ordered CaZr0.5Ti0.5O3 (No. 146) by ML-r²SCAN -> mean sound velocity vm 4.76 km s⁻¹
ZrTeSe (P213) by ML-r²SCAN -> mean sound velocity vm 2.42 km s⁻¹
Cu3BeSe2S2 (Fmm2) by ML-r²SCAN -> mean sound velocity vm 2.42 km s⁻¹
W4Cu3V2Nb9 (No. 47) by ML-r²SCAN -> mean sound velocity vm 2.74 km s⁻¹
Au2Y3Sc2 (No. 12) by ML-r²SCAN -> mean sound velocity vm 2.21 km s⁻¹
Bi8SiSe7 (No. 225) by ML-r2SCAN+rVV10 -> mean sound velocity vm 1.69 km s⁻¹
Co16Nb6P7 (No. 225) by ML-r²SCAN -> mean sound velocity vm 4.38 km s⁻¹
KYMg4Se6 (P-3m1) by ML-r²SCAN -> mean sound velocity vm 2.93 km s⁻¹
Se3Ir4Ga4 (No. 217) by ML-r²SCAN -> mean sound velocity vm 2.38 km s⁻¹
TlNb8C4 (No. 12) by ML-r²SCAN -> mean sound velocity vm 3.60 km s⁻¹
SmZn2Al8 (Pbam) by ML-r²SCAN -> mean sound velocity vm 3.22 km s⁻¹
HfCs2S4 (No. 63) by ML-r2SCAN+rVV10 -> mean sound velocity vm 1.85 km s⁻¹